# ML estimates for materials that may not exist (not first-principles results)

At the ML-r2SCAN+rVV10 level, Pnma LaBO₃(011) covered by P-3m1 TiSe₂(0001) (remark: this method failed a lab check) shows a work of separation W_sep of 0.35 J/m2.